Machine-learning estimates for materials that may not exist (not first-principles results):

formula & symmetry & system & theory & remark & electron affinity [eV] \\
\hline
Ca2SiO4 & Pnma & (110) surface plane, from the bulk band edges & ML-r2SCAN meta-GGA & - & 1.03 \\
K3NdP2O8 & P2_1/m & (10-1) surface plane, from the bulk band edges & ML-r2SCAN meta-GGA & 4f levels left out & -0.53 \\
AuBS2 & I-42d & (101) surface, from the bulk band edges & ML-HSE06 hybrid DFT & - & 3.65 \\
FeNb3(PO4)6 & R3 & (01-15) surface plane, from the bulk band edges & ML-r2SCAN+U & - & 6.12 \\
GaPO4 & Cmcm & (112) surface plane, from the bulk band edges & ML-r2SCAN meta-GGA & - & 4.46 \\
Mg3MnS4 & C2/m & (11-1) surface plane, from the bulk band edges & ML-r2SCAN meta-GGA & - & 2.54 \\
PuV3Fe2O10 & P-1 & (001) surface plane, from the bulk band edges & ML-r2SCAN+U & - & 4.16 \\
Mg2SeS & I-42d & (110) surface plane, from the bulk band edges & ML-HSE06 hybrid DFT & - & 2.91 \\